Estimated by a model fitted to DFT

With ML-predicted r²SCAN+rVV10, we obtain for L12 NbIr3(111) deposited on tetragonal Ta5Si3(101) an interfacial work of separation of 5.13 J/m2.
With ML-predicted r²SCAN+rVV10, we obtain for cubic Laves phase ZrW2(111) deposited on fluorite-type HgF2(111) (remark: this method failed a lab check: work of separation) an interfacial work of separation of 5.16 J/m2.